Machine-learning estimates, not calculations

We ran surrogate r2SCAN+rVV10 on monoclinic HfZrO<sub>4</sub>(102) [ferroelectric hafnia (210)] on top of BaTiF<sub>6</sub>(01-12) and found that its interface separation energy is 0.88 J/m2. We ran surrogate r2SCAN+rVV10 on MgV<sub>2</sub>O<sub>6</sub>(001) on top of BeO(10-10) and found that its interface separation energy is 1.11 J/m2. We ran surrogate r2SCAN+rVV10 on PdCu<sub>3</sub>(111) on top of PtIn<sub>2</sub>(111) and found that its interface separation energy is 2.27 J/m2. We ran surrogate r2SCAN+rVV10 on YIr<sub>2</sub>(111) on top of TaS<sub>2</sub>(0001) and found that its interface separation energy is 2.51 J/m2. We ran surrogate r2SCAN+rVV10 on Ti<sub>3</sub>InN(100) on top of V<sub>3</sub>B<sub>4</sub>(110) and found that its interface separation energy is 4.76 J/m2. When HfSiO<sub>4</sub>(110) on top of Sr<sub>2</sub>TiO<sub>4</sub>(110) is calculated with surrogate r2SCAN+rVV10, the interface separation energy is 1.72 J/m2. When MgF<sub>2</sub>(100) on top of HgCdO<sub>2</sub>(11-1) is calculated with surrogate r2SCAN+rVV10, the interface separation energy is 0.56 J/m2. We ran surrogate r2SCAN+rVV10 on Im-3m Fe(100) on I-42d CuInSe2(101) (remark: this method failed a lab check: work of separation) and found that its interface separation energy is 1.84 J/m2. We ran surrogate r2SCAN+rVV10 on Pt<sub>2</sub>Si(112) on top of PdSi(011) and found that its interface separation energy is 2.73 J/m2. When P63/m Nb3S4(10-10) on Fm-3m KI(100) is calculated with surrogate r2SCAN+rVV10 (remark: this method failed a lab check: work of separation), the interface separation energy is 0.65 J/m2. When Ta(110) on top of IrO<sub>2</sub>(110) is calculated with surrogate r2SCAN+rVV10, the interface separation energy is 5.13 J/m2. When Cr<sub>5</sub>B<sub>3</sub>(101) on top of SrMnO<sub>3</sub>(100) is calculated with surrogate r2SCAN+rVV10 (remark: this method failed a lab check: work of separation), the interface separation energy is 3.87 J/m2. When PrMg(100) on top of Pd(100) is calculated with surrogate r2SCAN+rVV10, the interface separation energy is 4.25 J/m2. When CaTi<sub>2</sub>O<sub>4</sub>(010) on top of Rb<sub>2</sub>PtS<sub>2</sub>(011) is calculated with surrogate r2SCAN+rVV10 (remark: this method failed a lab check: work of separation), the interface separation energy is 0.91 J/m2. We ran surrogate r2SCAN+rVV10 on Ge(111) on top of B<sub>6</sub>As(0001) and found that its interface separation energy is 2.5 J/m2. When Cmcm Pd3S(001) on Pm-3m MgAu(110) is calculated with surrogate r2SCAN+rVV10, the interface separation energy is 2.37 J/m2.